# Approximate values from a learned model for materials that may not exist

glassy La23.5Hf7.1Ti6.7O62.8 / ML-r2SCAN+rVV10 (remark: a learned potential made the glass) / formation energy: -3.71 eV/atom
MoErBa2O6 (#2) / ML-r2SCAN+U (remark: without LO-TO splitting) / highest zone-center phonon: 808 cm-1
MgTe/Hg0.375Cd0.625S0.25Te0.75 heterostructure, pseudomorphic on MgSe0.1875Te0.8125(110) / ML-HSE06 + SOC (remark: this method failed a lab check) / electron barrier from the first layer into the second: -1.58 eV
CsNi5Ge2 (P4/mmm), (100) surface / ML-PBEsol / surface energy: 0.81 J/m2
interface between ScSb and Si(001) / ML-r2SCAN / interface energy: 0.99 J/m²
VFeAl12 (Amm2), (013) surface / ML-r2SCAN / surface energy: 1.32 J/m2
rhombohedral CaSnO3(01-12) deposited on cubic TiNiSn(100) / ML-r2SCAN+rVV10 with HSE06 band edges / valence offset (film less substrate): -3.47 eV
Mg2Cu2O3 (#6) / ML-r2SCAN+U / shear modulus: 47.8 GPa
CrSr3N4 (#31) / ML-r2SCAN / electron effective mass: 2.28 m_e
La2CuPt4As3 (P-4m2) / ML-r2SCAN / shear modulus: 34.6 GPa
SnHgS3 (#11), neutral sulfur-site vacancy, S-rich regime / ML-r2SCAN+rVV10 / formation energy: 1.10 eV
AgK2Sb (#63) / ML-HSE06 / electronic permittivity: 6.33